{"compound": "Mg2ReO4", "space_group": "Pbca", "system": "(010) surface", "method": "ML-r2SCAN", "VBM depth below vacuum [eV]": 3.93}
{"compound": "(110)-oriented tetragonal Mg2TiO4 surface", "method": "ML-r2SCAN", "VBM depth below vacuum [eV]": 6.28}
{"compound": "Y2OSeF2", "space_group": "P63/m", "system": "(12-30) surface", "method": "ML-r2SCAN", "VBM depth below vacuum [eV]": 5.54}
{"compound": "(0001)-oriented KPaS3 surface", "space_group": "R-3, No. 148", "method": "ML-r2SCAN+rVV10", "VBM depth below vacuum [eV]": 4.17}
{"compound": "(110)-oriented LiLa2PoP5 surface", "space_group": "Pbam, No. 55", "method": "ML-r2SCAN", "VBM depth below vacuum [eV]": 3.91}
{"compound": "Cs5Rb6HI5Cl5", "space_group": "P212121", "system": "(010) surface", "method": "ML-r2SCAN+rVV10", "VBM depth below vacuum [eV]": 4.57}
{"compound": "C8H7KS2", "space_group": "P21/c", "system": "(110) surface", "method": "ML-r2SCAN", "VBM depth below vacuum [eV]": 4.41}
{"compound": "(10-1)-oriented ordered HfAl0.5In0.5SbSe6 surface", "space_group": "P2/c, No. 13", "method": "ML-r2SCAN+U", "VBM depth below vacuum [eV]": 5.63}
{"compound": "NaSi2N3", "space_group": "Cmc21", "system": "(110) surface", "method": "ML-r2SCAN+rVV10", "VBM depth below vacuum [eV]": 4.56}
{"compound": "(110)-oriented Rb2SbOF5 surface", "space_group": "I4mm, No. 107", "method": "ML-r2SCAN", "VBM depth below vacuum [eV]": 6.99}
{"compound": "(100)-oriented CuMgP2O7 surface", "space_group": "P-1, No. 2", "method": "ML-r2SCAN+U+rVV10", "VBM depth below vacuum [eV]": 7.52}
{"compound": "(110)-oriented MgSnTeO6 surface", "space_group": "P42nm, No. 102", "method": "ML-r2SCAN", "VBM depth below vacuum [eV]": 7.58}